Surrogate-model predictions for possibly hypothetical materials (not calculations).

We ran ML-r2SCAN+rVV10 on hexagonal LaGa2(0001) deposited on half-Heusler LiZnN(100) (remark: this method failed a lab check) and found that its work of interfacial separation is 2.50 J m-2. We ran ML-r2SCAN+rVV10 on tetragonal Mo5Si3(100) deposited on tetragonal PtS(110) (remark: this method failed a lab check) and found that its work of interfacial separation is 3.01 J m-2.